These calculated values have been blurred a little, so none is exact

{"formula": "diamond cubic Si", "sg": "Fd-3m", "case": "Co interstitial and the Sn_Si substitutional defect side by side", "xc": "approximate HSE06", "binding energy (Fermi level at mid-gap) [eV]": 0.45}
{"formula": "zinc-blende GaAs", "case": "arsenic in place of one gallium atom paired with a boron atom occupying a gallium site", "xc": "approximate HSE06", "binding energy (positive if they attract) (Fermi level at mid-gap) [eV]": -0.18}
{"formula": "β-Si3N4", "case": "aluminum on the silicon site paired with silicon at a nitrogen site", "xc": "approximate HSE06", "remark": "Al_Si–Si_N(+4) may not be converged", "pair binding energy (Al_Si(0) + Si_N(+2) + 2 h⁺ → Al_Si–Si_N(+4)) [eV]": 3.17}
{"formula": "β-Ga2O3", "sg": "C2/m", "case": "Hf replacing a Ga atom paired with N on the O site", "xc": "approximate HSE06", "binding energy for Hf_Ga(+1) + N_O(-1) → Hf_Ga–N_O(0) [eV]": 0.47}